Crystal; Symmetry; Functional; Remark; Estimated band gap [eV]
Cr3Ni10Pd30Rh2 intermetallic; Fmmm, orthorhombic; ML-GGA-PBEsol; -; 0.00
barium sodium gold phosphide Ba2NaAuP2; P-6m2, hexagonal; ML-r²SCAN; -; 0.34
Pd4Pt3Cu; C2/m; ML-r²SCAN; -; 0.00
lanthanum iron bismuth arsenide LaFe3Bi8As3; Pmn2_1, orthorhombic; ML-r2SCAN+rVV10; -; 0.00
Zr4Nb3CuMo3Ir4Se; Amm2, orthorhombic; ML-r²SCAN; -; 0.00
yttrium platinum indium silicide YPt2InSi; P4/nmm, tetragonal; ML-r²SCAN; -; 0.00
barium manganese arsenide BaMnAs2; Cmce, orthorhombic; ML-r²SCAN; -; 0.00
HgNb2O6; Pbcn; ML-r²SCAN; -; 3.19
YEuIn6; R-3m; ML-r²SCAN; -; 0.00
Sc2Ni9Nd intermetallic; P4/mmm, tetragonal; ML-r²SCAN; 4f levels left out; 0.00
NaLa3Al6Zr4Si6O10; R3m, rhombohedral; ML-r²SCAN; -; 0.00
LuBiO; P4/nmm; ML-r²SCAN; -; 0.00
scandium palladium telluride Sc12Pd6Te; Im-3, cubic; ML-r²SCAN; -; 0.00
Ca3ZnSi6Rh2; Pmma, orthorhombic; ML-r²SCAN; -; 0.00
Nd2ThRh2 intermetallic; R-3, rhombohedral; ML-r²SCAN; 4f levels left out; 0.00
Cu2RuIn; Immm; ML-r²SCAN; -; 0.00
iridium zinc germanide Ir11ZnGe24; P2/m, monoclinic; ML-r²SCAN; -; 0.00
Sc2MgCu5; Pbam; ML-r²SCAN; -; 0.00
thulium gallium silicide Tm2Ga3Si; P6/mmm, hexagonal; ML-r²SCAN; 4f levels left out; 0.00
Y3RhIr2ZnIn2; Amm2, orthorhombic; ML-r²SCAN; -; 0.00
Sc4AsS3; I4/mmm, tetragonal; ML-r²SCAN; -; 0.00
samarium iron boride SmFe4B; Ama2, orthorhombic; ML-r²SCAN; 4f levels left out; 0.00
Mg6TaSnPt intermetallic; C2, monoclinic; ML-r²SCAN; -; 0.00
ordered K1.5Rb1.5GeH2NO3; P2_12_12_1, orthorhombic; ML-r²SCAN; -; 3.84